- YScO3(001) [Pnma]/V2O5(001) [P21/m]: ML-r2SCAN+rVV10 with HSE06 band edges conduction offset (film less substrate) 4.9 eV
- AgPSe3 [R-3, rhombohedral]: ML-r2SCAN+rVV10 isochoric specific heat at 298 K 0.31 J/(g K)
- BaSiS3 [Pna21, orthorhombic]: ML-r2SCAN + spin-orbit coupling r2SCAN gap with the coupling 3.4 eV
- Cu3AsPO6 [Pmm2, orthorhombic]: ML-r2SCAN meta-GGA volume 12 Å³/atom
- Cu2ZnSiSe2S2 [C2], at 300 K: ML-r2SCAN meta-GGA median lifetime (heat carriers) 54 ps
- Mg2YPtO6 [R3]: ML-r2SCAN+U vibrational free energy (1000 K) -200 meV/atom
- BaPdSi [C2, monoclinic]: ML-r2SCAN meta-GGA cohesive energy 4.4 eV/atom
- K2ScSi4O10H [P21, monoclinic]: ML-r2SCAN meta-GGA ionic permittivity 4.0